Td-MoTe₂–α-In₂Se₃ monolayer (octahedral In down) interface / ML-r2SCAN+rVV10 / unrelaxed work of adhesion: 0.3 J/m^2
C₁₆H₁₆N₂S₂ [P1̄] / ML-r2SCAN+rVV10 / hole effective mass mp*: 6 m₀
Co3Hf on amorphous SiO2 / ML-DFT (r2SCAN) (remark: a learned potential made the glass; this method failed a lab check) / effective work function: 4.0 eV
strontium tin oxide SrSnO₃ [R3̄], paired Sr-on-Sn and Sn-on-Sr antisites, charge: 0 / ML-DFT (r2SCAN) / energy required to interchange two atoms on nearby lattice sites: 3.3 eV
NaNb0.25Sb0.75O3/CaSnO3 on PrScO3(001) / an ML model of a dielectric-dependent hybrid + SOC (remark: this method failed a lab check) / CBO (CaSnO₃ − NaNb₀.₂₅Sb₀.₇₅O₃): 0.9 eV
amorphous Zr-Ta-Nb-La-O (cation ratio Zr:Ta:Nb:La = 58:20:18:4) / ML-r2SCAN+rVV10 (remark: a learned potential made the glass) / E: 115 GPa
HgAg₂SiSe₂S₂ [Pmn2₁] / ML-r2SCAN+rVV10 / hole effective mass mp*: 0.9 m₀
silver gold fluoride AgAuF₄ [I4/mcm], substitutional sulfur impurity at the fluorine site / ML-hybrid DFT (HSE06) (remark: further charges may be stable) / (−/0) level relative to the valence band maximum: 1.8 eV
Y5Co17Ni3Pt [Pmn21], (110) surface / an ML model of the study of adsorption in HSE06 (starting from r2SCAN+rVV10's structures) / adsorption energy E_ads of HCOO calculated with the HSE06 hybrid functional: -3.3 eV
calcium niobium oxide Ca₃NbO₆ [P1] / ML-DFT (r2SCAN) / hole effective mass mp*: 8 m₀
amorphous Al-Ge-B-O (cation ratio Al:Ge:B = 36:33:31) / ML-DFT (r2SCAN) (remark: a learned potential made the glass) / low-frequency dielectric constant: 6.2
Pt in Co at 500 K / ML-DFT (r2SCAN) / free energy of solute segregation to grain boundaries: -0.3 eV